# Predictions of a model fitted to DFT for real and hypothetical materials (not simulated directly)

The (102) surface of ZnGeP₂ (No. 122) (from the bulk band edges) was studied in ML-r2SCAN meta-GGA, where its ionization potential equals 5.39 eV.
Within ML-r²SCAN+D3, amorphous Si16Sb14Te38Se32 (remark: a learned potential made the glass) is found to have an estimated gap without tail states of 1.41 eV.
Within ML-r²SCAN+rVV10, amorphous Ge66B34 oxynitride with 36% N (remark: a learned potential made the glass) is found to have a formation energy of -1.39 eV/atom.
The Zr_{Y} defect in TaYO₄ (No. 13) was studied in ML-r²SCAN with HSE06 band edges (remark: further charges may be stable), where its transition level above valence band (+1/0) equals 4.85 eV.
Within ML-r2SCAN meta-GGA, Y₃Mg₃Ag₂B₄Os₂ (No. 215) is found to have a formation energy of -0.31 eV/atom.
Within ML-r2SCAN meta-GGA, K₁₀B₁₄O₂₅Cl₂ (No. 196) (remark: without LO-TO splitting) is found to have a highest zone-center phonon of 1461 cm-1.
Within ML-HSE06 with spin–orbit coupling, In0.9375Ga0.0625As/GaP on GaAs0.625P0.375(110) (remark: this method failed a lab check) is found to have a hole barrier from the first layer into the second of 0.90 eV.
Within ML-r²SCAN on a learned potential's paths, niobium vacancy hopping in Nb₂BaO₆ (No. 20) (ion charge: 3, path: the easiest) is found to have a migration barrier of 2.20 eV.